Neural-network predictions for materials that may not exist (not first-principles results).

With ML-r2SCAN+rVV10, we obtain for a-NbZrOx (Nb:Zr = 96:4) (remark: a learned potential made the glass) a Young's modulus of elasticity of 66 GPa. With ML-r2SCAN+rVV10, we obtain for amorphous Bi7As10Ge4Se79 (remark: a learned potential made the glass) a Young's modulus of elasticity of 14.1 GPa. With ML-r2SCAN+rVV10, we obtain for amorphous Al60Cr36Si4 oxide (remark: a learned potential made the glass) a Young's modulus of elasticity of 102 GPa. With ML-r2SCAN+rVV10, we obtain for amorphous In53Ta47 oxide (remark: a learned potential made the glass) a Young's modulus of elasticity of 101 GPa.